(0001)-oriented Bi₁₀Zn₅Eu₃La₂ surface (P3̄, trigonal); ML-r²SCAN; work function 4.2 eV
(100)-oriented Ni₃GeO₅ surface (P2₁, monoclinic), from the bulk band edges; ML-HSE06; ionization energy 6.7 eV